Surrogate-model predictions.

| compound | space group | system | functional | remark | result |
|---|---|---|---|---|---|
| Ho4Ca3O10 | Cmce | neutral vacancy on the calcium sublattice (V_Ca), Ca-rich chemical potentials | ML-r2SCAN+U | - | formation energy 8.52 eV |
| Mn6Co2C | Fm-3m | - | ML-r2SCAN, quasi-harmonic to first order | - | mean linear thermal expansion at 300 K by r2SCAN 11.5 10⁻⁶/K |
| amorphous La37W29Ta18Al16 oxynitride with 34% N | - | - | ML-DFT (r2SCAN) | a learned potential made the glass | static dielectric constant 19.1 |
| CsSi4BiSe6O2 | P212121 | at 300 K | ML-r2SCAN+rVV10 | - | isotopically pure lattice thermal conductivity 0.49 W/(m K) |
| ML Sb2Te3 contacted by W(111) | - | - | ML-r2SCAN+rVV10 | - | unrelaxed work of separation 3.77 J/m² |
| La2AgGa10 | I4/mmm | - | ML-DFT (r2SCAN) | - | shear modulus 29.8 GPa |
| monolayer phosphorene on Cu(110) | - | - | ML-r2SCAN+rVV10 with HSE06 band edges | this method failed a lab check | electron barrier 0.44 eV |
| Zn3InAl5Se12 | C2 | iodine-on-selenium substitution (I_Se) | ML-r2SCAN with HSE06 band edges | further charges may be stable | transition level above valence band (+1/0) 2.41 eV |
| Ni(001) bonded to B-type pentoxide-type Ta2O5(111) | - | - | ML-r2SCAN+rVV10 with HSE06 band edges | - | electron barrier 1.11 eV |
| CaRhUS2 | I4mm | - | ML-DFT (r2SCAN) | - | formation energy -1.61 eV/atom |
| Bi2BaPtO8 | Pm | - | ML-DFT (r2SCAN) | - | bulk modulus 80 GPa |
| GeN5 | Fd-3m | - | ML-DFT (r2SCAN) | - | electronic permittivity by r2SCAN 3.19 |